Output of a DFT surrogate (not calculations)

We ran an ML model of the study of a defect (r2SCAN, against HSE06's band edges) on an Ag_i center in Ca2Si6Bi6SeO22 (P-1, No. 2) (remark: further charges may be stable) and found that its formation energy of the defect with the Fermi level at mid-gap, under growth conditions that favour it is 2.1 eV. We ran ML-r2SCAN+rVV10 with HSE06 band edges on a V_S center in CdHgS2 (cadmium mercury sulfide) (P-4m2, No. 115) (at the chemical potential limit most favorable to the defect) (remark: further charges may be stable) and found that its formation energy with the Fermi level at midgap is 1.0 eV. When a Eu_Zn center in Zn3Ta2O8 (zinc tantalum oxide) (C2/c, No. 15) (at the chemical potential limit most favorable to the defect) is calculated with ML-r2SCAN with HSE06 band edges (remark: further charges may be stable), the formation energy with the Fermi level at midgap is 0.7 eV. When an Er_W center in SrWSiN4 (P63, No. 173) (at the chemical potential limit most favorable to the defect) is calculated with ML-r2SCAN with HSE06 band edges (remark: further charges may be stable), the formation energy with the Fermi level at midgap is 4.2 eV. When a Co_In center in InTaO4 (indium tantalum oxide) (P2/c, No. 13) (at the chemical potential limit most favorable to the defect) is calculated with ML-r2SCAN with HSE06 band edges (remark: further charges may be stable), the formation energy with the Fermi level at midgap is 0.7 eV. When O on P's site in ZnP2 (P21/c) is calculated with an ML model of the study of a defect (r2SCAN, against HSE06's band edges) (remark: further charges may be stable), the formation energy of the defect with the Fermi level at mid-gap, under growth conditions that favour it is 2.2 eV. We ran ML-r2SCAN+rVV10 with HSE06 band edges on S vacancy in MgGa2S4 (R-3m) (in the growth that favours it most) (remark: further charges may be stable) and found that its formation energy with the Fermi level at midgap is 1.0 eV. When a Hg_In center in CuHg2InSe4 (copper mercury indium selenide) (Pmn21, No. 31) (at the chemical potential limit most favorable to the defect) is calculated with ML-r2SCAN with HSE06 band edges (remark: further charges may be stable), the formation energy with the Fermi level at midgap is 0.6 eV. We ran ML-r2SCAN+rVV10 with HSE06 band edges on a V_Se center in La2CuInSe4 (lanthanum copper indium selenide) (Cmcm, No. 63) (at the chemical potential limit most favorable to the defect) (remark: further charges may be stable) and found that its formation energy with the Fermi level at midgap is 2.8 eV. We ran an ML model of the study of a defect (r2SCAN, against HSE06's band edges) on a Cr_Zr center in ferroelectric orthorhombic ZrO2 (remark: further charges may be stable) and found that its formation energy of the defect with the Fermi level at mid-gap, under growth conditions that favour it is 0.8 eV. We ran ML-r2SCAN with HSE06 band edges on a Be_B center in KCa4(BO3)3 (Ama2, No. 40) (at the chemical potential limit most favorable to the defect) (remark: further charges may be stable) and found that its formation energy with the Fermi level at midgap is -0.4 eV. When interstitial H in InSbSe (Pm) (in the growth that favours it most) is calculated with ML-r2SCAN+rVV10 with HSE06 band edges (remark: further charges may be stable), the formation energy with the Fermi level at midgap is 1.6 eV. We ran an ML model of the study of a defect (r2SCAN, against HSE06's band edges) on a Hf_Ta center in Li7TaO6 (lithium tantalum oxide) (R3, No. 146) (remark: further charges may be stable) and found that its formation energy of the defect with the Fermi level at mid-gap, under growth conditions that favour it is -0.8 eV. When Mg vacancy in Mg2CdHgSe4 (I-42m) (in the growth that favours it most) is calculated with ML-r2SCAN+rVV10 with HSE06 band edges (remark: further charges may be stable), the formation energy with the Fermi level at midgap is 1.8 eV. We ran an ML model of the study of a defect (r2SCAN, against HSE06's band edges) on a Ne_i center in Cd3ZnTe4 (cadmium zinc telluride) (I-42m, No. 121) (remark: further charges may be stable) and found that its formation energy of the defect with the Fermi level at mid-gap, under growth conditions that favour it is 1.3 eV. We ran an ML model of the study of a defect (r2SCAN, against HSE06's band edges) on a Co_Sc center in ScNbO4 (scandium niobium oxide) (P2/c, No. 13) (remark: further charges may be stable) and found that its formation energy of the defect with the Fermi level at mid-gap, under growth conditions that favour it is 0.5 eV. When a Si_N center in AlN (aluminum nitride) (P42/mnm, No. 136) (at the chemical potential limit most favorable to the defect) is calculated with ML-r2SCAN with HSE06 band edges (remark: further charges may be stable), the formation energy with the Fermi level at midgap is 5.9 eV. We ran ML-r2SCAN with HSE06 band edges on a V_Rb center in RbUO3Cl (P21/m, No. 11) (at the chemical potential limit most favorable to the defect) (remark: further charges may be stable) and found that its formation energy with the Fermi level at midgap is 1.1 eV. When a V_La center in LaZnAl11O19 (lanthanum zinc aluminum oxide) (P63mc, No. 186) (at the chemical potential limit most favorable to the defect) is calculated with ML-r2SCAN with HSE06 band edges (remark: further charges may be stable), the formation energy with the Fermi level at midgap is 0.7 eV. We ran ML-r2SCAN with HSE06 band edges on a V_Bi center in SrBi2Ta2O9 (strontium bismuth tantalum oxide) (Cmc21, No. 36) (at the chemical potential limit most favorable to the defect) (remark: further charges may be stable) and found that its formation energy with the Fermi level at midgap is 2.7 eV. When a Zn_Be center in ZnBeTe2 (zinc beryllium telluride) (Pmn21, No. 31) (at the chemical potential limit most favorable to the defect) is calculated with ML-r2SCAN+rVV10 with HSE06 band edges (remark: further charges may be stable), the formation energy with the Fermi level at midgap is -0.1 eV. We ran an ML model of the study of a defect (r2SCAN, against HSE06's band edges) on an Al_N center in MoN2 (molybdenum nitride) (P-6m2, No. 187) (remark: further charges may be stable) and found that its formation energy of the defect with the Fermi level at mid-gap, under growth conditions that favour it is 6.2 eV. We ran ML-r2SCAN with HSE06 band edges on a Ti_Sc center in LaScO3 (lanthanum scandium oxide) (Pnma, No. 62) (at the chemical potential limit most favorable to the defect) (remark: further charges may be stable) and found that its formation energy with the Fermi level at midgap is -0.9 eV. We ran an ML model of the study of a defect (r2SCAN, against HSE06's band edges, with one trapped carrier's self-interaction removed) on a Ti_V center in Zn2V2O7 (zinc vanadium oxide) (C2/m, No. 12) (remark: further charges may be stable) and found that its formation energy of the defect with the Fermi level at mid-gap, under growth conditions that favour it is 1.2 eV. We ran ML-r2SCAN with HSE06 band edges on a F_i center in HfF4 (hafnium fluoride) (I41/amd, No. 141) (at the chemical potential limit most favorable to the defect) (remark: further charges may be stable) and found that its formation energy with the Fermi level at midgap is 0.3 eV. When a Mg_Cd center in MgCdS2 (magnesium cadmium sulfide) (P3m1, No. 156) (at the chemical potential limit most favorable to the defect) is calculated with ML-r2SCAN+rVV10 with HSE06 band edges (remark: further charges may be stable), the formation energy with the Fermi level at midgap is 0.0 eV. When a Ga_Sc center in YSc3O6 (yttrium scandium oxide) (P21/m, No. 11) is calculated with an ML model of the study of a defect (r2SCAN, against HSE06's band edges, with one trapped carrier's self-interaction removed) (remark: further charges may be stable), the formation energy of the defect with the Fermi level at mid-gap, under growth conditions that favour it is 0.5 eV. When interstitial Ni in CuBe2GaTe4 (Pc) is calculated with an ML model of the study of a defect (r2SCAN, against HSE06's band edges) (remark: further charges may be stable), the formation energy of the defect with the Fermi level at mid-gap, under growth conditions that favour it is 1.6 eV. We ran ML-r2SCAN+rVV10 with HSE06 band edges on an I_S center in Cd4Te3S (Pmm2, No. 25) (at the chemical potential limit most favorable to the defect) (remark: further charges may be stable) and found that its formation energy with the Fermi level at midgap is 0.1 eV. We ran ML-r2SCAN with HSE06 band edges on a Ti_S center in NaCuZrS3 (sodium copper zirconium sulfide) (Cmcm, No. 63) (at the chemical potential limit most favorable to the defect) (remark: further charges may be stable) and found that its formation energy with the Fermi level at midgap is 3.2 eV. We ran ML-r2SCAN with HSE06 band edges on a Fe_Ti center in In3Ti2S8 (indium titanium sulfide) (Imm2, No. 44) (at the chemical potential limit most favorable to the defect) (remark: further charges may be stable) and found that its formation energy with the Fermi level at midgap is 0.6 eV. We ran ML-r2SCAN with HSE06 band edges on a N_O center in CuRhO2 (copper rhodium oxide) (R-3m, No. 166) (at the chemical potential limit most favorable to the defect) (remark: further charges may be stable) and found that its formation energy with the Fermi level at midgap is 2.0 eV.